Estimates for ideal, clean interfaces

{"formula": "silver bromide (100) on a zinc tin arsenide (110) substrate", "xc": "ML-r2SCAN+rVV10", "work of separation [J/m²]": 0.8}
{"formula": "silver(110) on a ditungsten carbide (010) substrate", "xc": "ML-r2SCAN+rVV10", "work of separation [J/m²]": 2.7}
{"formula": "silver(111)–rhombohedral trifluoride-structured aluminum fluoride (11−20) interface", "xc": "ML-r2SCAN+rVV10", "remark": "this method failed a lab check: a work of adhesion's change between two substrates", "work of separation [J/m²]": 0.3}
{"formula": "trimolybdenum silicide (100) on a strontium tungstate (001) substrate", "xc": "ML-r2SCAN+rVV10", "remark": "this method failed a lab check: work of separation", "work of separation [J/m²]": 1}
{"formula": "lanthanum hexaboride (111) on a strontium orthovanadate (0001) substrate", "xc": "ML-r2SCAN+rVV10", "remark": "this method failed a lab check: work of separation", "work of separation [J/m²]": 0.9}
{"formula": "ThCu2P2(10-11) on an arsenic telluride (001) substrate", "xc": "ML-r2SCAN+rVV10", "work of separation [J/m²]": 0.8}
{"formula": "I-42m V3S(101) on I4/mcm Mo5Si3(101)", "xc": "ML-r2SCAN+rVV10", "work of separation [J/m²]": 4.6}
{"formula": "YRh2(110) on an indium tantalate (010) substrate", "xc": "ML-r2SCAN+rVV10", "remark": "this method failed a lab check: work of separation", "work of separation [J/m²]": 2.2}
{"formula": "Zr5Te4(110) on a Pt5Se4(001) substrate", "xc": "ML-r2SCAN+rVV10", "work of separation [J/m²]": 1.2}
{"formula": "zirconium oxysulfide (110) on an AlGaAs2(100) [zincblende (110)] substrate", "xc": "ML-r2SCAN+rVV10", "work of separation [J/m²]": 1.5}
{"formula": "indium(001) on a LiTl(100) substrate", "xc": "ML-r2SCAN+rVV10", "work of separation [J/m²]": 1.4}
{"formula": "Im-3m W(110) on P42/mnm CrO2(100)", "xc": "ML-r2SCAN+rVV10", "work of separation [J/m²]": 2.8}